Machine-learning estimates, not calculations

compound  method  remark  result
Cs₂P₃(111) (Fmmm) with a FeRh(110) (Pm3̄m) overlayer  ML-predicted r2SCAN+rVV10  this method failed a lab check: work of separation  work of separation per unit area 1.13 J/m2
Fm-3m Co2FeSi(111) on F-43m BeTe(110)  ML-predicted r2SCAN+rVV10  this method failed a lab check: work of separation  work of separation per unit area 1.92 J/m2
Sr₃GeO(001) (Pnma) with a SmRh(110) (Pm3̄m) overlayer  ML-predicted r2SCAN+rVV10  this method failed a lab check: work of separation  work of separation per unit area 1.25 J/m2
CuPd(110) on top of MoN(101̄1)  ML-predicted r2SCAN+rVV10  this method has passed no lab check, and failed one on pairs that react  interface separation energy 3.17 J/m2
Pa(110) (I4/mmm) with an Ir(110) (Fm3̄m) overlayer  ML-predicted r2SCAN+rVV10  -  work of separation per unit area 6.6 J/m2
RbLuO₂(0001) (R3̄m) with a VN(100) (Fm3̄m) overlayer  ML-predicted r2SCAN+rVV10  this method failed a lab check: work of separation  work of separation per unit area 0.35 J/m2
P63/mmc BN(0001) on P21/m PbTi3O7(001)  ML-predicted r2SCAN+rVV10  -  work of separation per unit area 0.36 J/m2
UO₃(110) (Pm3̄m) with a ZrRu(110) (Pm3̄m) overlayer  ML-predicted r2SCAN+rVV10  this method failed a lab check: work of separation  work of separation per unit area 2.99 J/m2
Fe₃C(010) (Pnma) with a Ta₂Te₃(201̄) (C2/m) overlayer  ML-predicted r2SCAN+rVV10  -  work of separation per unit area 1.55 J/m2
BaTiF₆(101̄0) (R3̄m) with a TmMg(100) (Pm3̄m) overlayer  ML-predicted r2SCAN+rVV10  this method failed a lab check: work of separation  work of separation per unit area 2.1 J/m2
BaNb₇O₉(001) (P4/mmm) with a PrMg₂(110) (Fd3̄m) overlayer  ML-predicted r2SCAN+rVV10  -  work of separation per unit area 1.85 J/m2
TmAu(100) (Pm3̄m) with a Pt(100) (Fm3̄m) overlayer  ML-predicted r2SCAN+rVV10  -  work of separation per unit area 5.21 J/m2
BaAg₅(0001) (P6/mmm) with a Na(111) (Im3̄m) overlayer  ML-predicted r2SCAN+rVV10  -  work of separation per unit area 1.34 J/m2
I-42d CdGeAs2(100) on R-3m CuRhO2(10-11)  ML-predicted r2SCAN+rVV10  -  work of separation per unit area 1.88 J/m2
HfRu(111) (Pm3̄m) with a Mo₃Si(111) (Pm3̄n) overlayer  ML-predicted r2SCAN+rVV10  -  work of separation per unit area 4.68 J/m2
HfTe₅(010) (Cmcm) with a CoB(001) (Pnma) overlayer  ML-predicted r2SCAN+rVV10  -  work of separation per unit area 1.12 J/m2
P63/mmc NiAs(10-10) on Pm-3m YPt3(110)  ML-predicted r2SCAN+rVV10  -  work of separation per unit area 2.88 J/m2
I-42d AgAlTe2(110) on Fd-3m C(111)  ML-predicted r2SCAN+rVV10  -  work of separation per unit area 2.08 J/m2
TlBiS₂(0001) (R3̄m) with a PdCoO₂(011̄5) (R3̄m) overlayer  ML-predicted r2SCAN+rVV10  this method failed a lab check: work of separation  work of separation per unit area 1.04 J/m2
PbZrO₃(001) (Pbam) with a CoAl₂O₄(100) (Fd3̄m) overlayer  ML-predicted r2SCAN+rVV10  -  work of separation per unit area 2.21 J/m2
FeNi(001) (P4/mmm) with a Zr(0001) (P6₃/mmc) overlayer  ML-predicted r2SCAN+rVV10  -  work of separation per unit area 3.88 J/m2
HfGe₂(021) (Cmcm) with a Ta₅B₆(010) (Cmmm) overlayer  ML-predicted r2SCAN+rVV10  -  work of separation per unit area 3.06 J/m2
ScPt(110) (Pm3̄m) with an YZn(110) (Pm3̄m) overlayer  ML-predicted r2SCAN+rVV10  -  work of separation per unit area 2.31 J/m2
Ag(111) (Fm3̄m) with a SrMg(110) (Pm3̄m) overlayer  ML-predicted r2SCAN+rVV10  -  work of separation per unit area 1.75 J/m2
Ti₄O₅(001) (I4/m) with a V₃B₄(110) (Immm) overlayer  ML-predicted r2SCAN+rVV10  -  work of separation per unit area 2.96 J/m2
KDyS₂(101̄1) (R3̄m) with a Sb₂Te(0001) (P3̄m1) overlayer  ML-predicted r2SCAN+rVV10  this method failed a lab check: work of separation  work of separation per unit area 0.27 J/m2
NaF(100) (Fm3̄m) with a ScPt₃(100) (Pm3̄m) overlayer  ML-predicted r2SCAN+rVV10  this method failed a lab check: work of separation  work of separation per unit area 0.61 J/m2
ThS₂(011) (Pnma) with a ScNi₂(100) (Fd3̄m) overlayer  ML-predicted r2SCAN+rVV10  this method failed a lab check: work of separation  work of separation per unit area 2.01 J/m2
MgO₂H₂(0001) (P3̄m1) with a CuAl₂(110) (I4/mcm) overlayer  ML-predicted r2SCAN+rVV10  this method failed a lab check: work of separation  work of separation per unit area 0.77 J/m2
TiAl(101) (P4/mmm) with an Al(100) (Fm3̄m) overlayer  ML-predicted r2SCAN+rVV10  -  work of separation per unit area 3.03 J/m2
Cmcm YSi(010) on P63/mmc Ru(0001)  ML-predicted r2SCAN+rVV10  -  work of separation per unit area 3.01 J/m2
Pm-3m PrHg(111) on Fm-3m ThN(111)  ML-predicted r2SCAN+rVV10  -  work of separation per unit area 1.98 J/m2